Predictions of a model fitted to DFT for real and hypothetical materials

ML-r²SCAN run on Pb in Rh at 400 K finished: free energy of grain boundary segregation = -0.9 eV
ML-r²SCAN run on Y2CoO4 (110) surface (I4/mmm, tetragonal) finished: IP = 4.8 eV